Properties predicted by machine learning for real and hypothetical materials (not calculations)

monolayer PbI2 on Pt(111) | ML-r2SCAN+rVV10 | unrelaxed work of separation 0.57 J/m²
Ti3Au on β-Ga2O3(001) | ML-r2SCAN with HSE06 band edges (remark: this method failed a lab check) | electron barrier -0.12 eV
ZrYAsS5 (No. 186), (10-10) facet, from the bulk band edges | ML-HSE06 | ionization potential 6.20 eV
Ba5HgO6 (No. 12), (11-1) facet | ML-r2SCAN | surface energy 0.46 J/m²
Ba2In2O5 (Ima2), Mg on In's site, in the growth that favours it most | ML-r2SCAN with HSE06 band edges (remark: further charges may be stable) | formation energy with Fermi level in mid gap 0.39 eV
In (101) on an YVO4 (100) substrate | ML-r2SCAN+rVV10 with HSE06 band edges | electron barrier 0.22 eV
aluminum hafnium phosphorus oxide glass (Hf/(Al+Hf+P) = 0.4, P/(Al+Hf+P) = 0.14) | ML-r2SCAN (remark: a learned potential made the glass) | static dielectric constant 11.1
Ba7Pd(ScO3)6 (R-3), at 300 K | ML-r2SCAN | isotopically pure lattice thermal conductivity 2.69 W/(m K)
SiAlON glass (24.4 at.% Si, 15.6 at.% Al, 36 at.% O and 24 at.% N) | ML-r2SCAN (remark: a learned potential made the glass) | formation energy -2.16 eV/atom
Mo3Sn/a-HfO2 gate stack, interfacial oxygen 4.5 nm⁻² | ML-r2SCAN (remark: a learned potential made the glass; this method failed a lab check) | effective work function 4.46 eV
HfMoN2 (Pnma), (301) surface | ML-r2SCAN | work function 3.68 eV
SnGeSe4 (No. 227), (331) facet | ML-r2SCAN | work function 5.46 eV
Ni (111) on a MgWO4 (010) substrate | ML-r2SCAN+rVV10 with HSE06 band edges | electron barrier 0.80 eV
In0.375Ga0.625As/Zn0.125Mg0.875S0.0625Se0.9375 interface grown on In0.25Al0.75As(001) | ML-HSE06 + spin-orbit coupling (remark: this method failed a lab check) | hole barrier from the first layer into the second 1.75 eV
K3Sr3Zn4As12 (C2/m) | ML-r2SCAN | plasma frequency 1.60 eV
amorphous Ge48Te33Zn19 oxide | ML-r2SCAN+rVV10 (remark: a learned potential made the glass) | formation energy -1.50 eV/atom
largely disordered Ca3Mo/a-HfO2 gate stack | ML-r2SCAN (remark: a learned potential made the glass; this method failed a lab check) | effective work function 3.31 eV
IrNiBa2O6 (No. 14), Ir_Ni + Ni_Ir antisite pair, charge: 0 | ML-r2SCAN+U | energy to exchange two nearby atoms 2.76 eV
WTe5 (No. 63), Te_W + W_Te antisite pair, charge: 0 | ML-r2SCAN+rVV10 | energy to exchange two nearby atoms 2.82 eV
HfYON glass (22.7 at.% Hf, 20.2 at.% Y, 20 at.% O and 37.1 at.% N) | ML-r2SCAN+rVV10 (remark: a learned potential made the glass) | density 7.63 g/cm³
aluminum indium tin oxide glass (In/(Al+In+Sn) = 0.35, Sn/(Al+In+Sn) = 0.22) | ML-r2SCAN (remark: a learned potential made the glass) | static dielectric constant 12.6
NaCsSiTeSeS (No. 2) | ML-r2SCAN+rVV10 | formation energy -1.03 eV per atom
TiGa3 contact to 3C-SiC (110) | ML-r2SCAN | interface energy 2.26 J/m²
YScO3/K0.5Na0.5Ta0.25Nb0.75O3 on K0.5Na0.5Ta0.25Nb0.75O3(001) | an ML model of a dielectric-dependent hybrid + spin-orbit coupling (remark: this method failed a lab check) | hole barrier from the first layer into the second -0.09 eV
amorphous Te61Sc39 oxide | ML-HSE06 (remark: a learned potential made the glass) | estimated gap with tail states 3.75 eV
Ru2B3 contact to diamond (111) | ML-r2SCAN | interface energy 3.37 J/m²
NaNbO3/Ba0.5Sr0.5TiO3 interface grown on LaScO3(001) | an ML model of a dielectric-dependent hybrid + spin-orbit coupling (remark: this method failed a lab check) | hole barrier from the first layer into the second -0.10 eV
ErAu on Si(001), with segregated Be | ML-r2SCAN | interface energy 0.50 J/m²
HfSiS contact to single-layer WSi2N4 | ML-r2SCAN+rVV10 | unrelaxed work of separation 0.32 J/m²
Bi7Sn8Ga3 (No. 123), (001) facet | ML-PBEsol | surface energy 0.34 J/m²
Rh2Se3O9 (No. 176), O_Se + Se_O antisite pair, charge: 0 | ML-r2SCAN+U | energy to exchange two nearby atoms 4.39 eV
amorphous Si45Ti39Y16 oxynitride with 20% N | ML-r2SCAN (remark: a learned potential made the glass) | formation energy -2.70 eV/atom